Machine-learning estimates, not calculations

[ML-r2SCAN+rVV10] P-3m1 Sc2C(01-11) on C2 Ni5Ge3(110): separation work = 2.98 J/m^2
[ML-r2SCAN+rVV10] P42/mnm Ti2N(110) on Fm-3m PtSn2(111): separation work = 2.83 J/m^2
[ML-r2SCAN+rVV10] P42/mnm TaO2(100) on Fm-3m Au(110): separation work = 0.84 J/m^2
[ML-r2SCAN+rVV10] Pm-3m TbMg(111) on Fm-3m HfN(100): separation work = 1.82 J/m^2